Surrogate-model predictions

ML-estimated r2SCAN+rVV10 predicts that Pm-3m VTc(111) on Pm-3m TaIr3(111) has an interface separation energy of 4.77 J m-2. ML-estimated r2SCAN+rVV10 gives rhombohedral KErTe2 (10-14) with an orthorhombic Ca3SiO (100) overlayer an interface separation energy of 0.79 J m-2.